Crystal & Space group & Functional & K/μ \\
\hline
CaLaCd$_{2}$BS$_{6}$ & #4 & ML-r2SCAN & 2.4 \\